Y<sub>8</sub>SiSe<sub>4</sub>S<sub>3</sub> (10-14) surface in R-3m, no. 166 / ML-RPBE / adsorption energy of HCOO by RPBE -2.59 eV
Ag<sub>3</sub>SCl<sub>2</sub> (101) surface in Immm, no. 71 / an ML model of the study of adsorption in HSE06+D4 (starting from r2SCAN+rVV10's structures) / adsorption energy of CO by HSE06+D4 -0.45 eV
Sc12PdC4S4N in R3m, (0001) surface / ML-RPBE / adsorption energy of O by RPBE -3.02 eV
Ba<sub>3</sub>SmTaZn<sub>2</sub>O<sub>9</sub> (001) surface in C2/m, no. 12 / ML-RPBE / adsorption energy of Cl by RPBE -0.13 eV
Pt8AsTe7 in R3m, (10-10) surface / ML-RPBE / adsorption energy of O by RPBE 1.48 eV
MnNb<sub>4</sub>Co<sub>6</sub>Rh (10-10) surface in P-6m2, no. 187 / an ML model of the study of adsorption in HSE06+D4 (starting from r2SCAN's structures) / adsorption energy of O by HSE06+D4 -2.38 eV
NiPdZn<sub>2</sub> (11-1) surface in P2<sub>1</sub>/m, no. 11 / ML-RPBE / adsorption energy of H by RPBE -0.27 eV
Mg<sub>3</sub>Au<sub>5</sub> (131) surface in Cmmm, no. 65 / ML-r2SCAN / adsorption energy of Cl by r2SCAN -1.57 eV